Machine-learning estimates, not calculations

ML-r2SCAN predicts that Si atom at an interstitial site in the +4 charge state in YOF (space group R-3m) (rhombohedral) has an activation energy for migration of 2.08 eV. ML-estimated r2SCAN gives Sr in interstitial configuration carrying total charge +2 in zinc-blende CdTe a migration enthalpy of 1.07 eV. ML-HSE06 gives Be interstitial, q = +2 in WS2 (space group P63/mmc) (bulk 2H) a long-range migration barrier of 0.61 eV. estimated HSE06 predicts that Cu(C) diffusing via V(C), q = -1 in SiC (4H) has a kinetic barrier to long-range diffusion of 4.35 eV. surrogate r2SCAN gives the Zn_Ti-V_Ti pair in TiC (space group Fm-3m) (rock-salt) a migration enthalpy of 4.91 eV. estimated HSE06 gives the Ge_Sn-V_Sn pair carrying total charge -4 in rutile SnO2 a migration energy of 2.3 eV. surrogate r2SCAN gives vacancy-mediated In diffusion in Ta (space group Im-3m) (bcc, on Ta's site, paired with a vacancy of Ta) a hopping barrier for long-range diffusion of 0.98 eV. estimated HSE06 gives In_i in the +3 charge state in wurtzite ZnO a migration energy of 1.18 eV. estimated HSE06 predicts that mobile interstitial Si with charge +2 in AlAs (zinc-blende) has a migration barrier of 1.16 eV. surrogate r2SCAN predicts that S on the O site paired with a O vacancy carrying total charge 0 in bixbyite Sc2O3 has an activation energy for migration of 2.84 eV.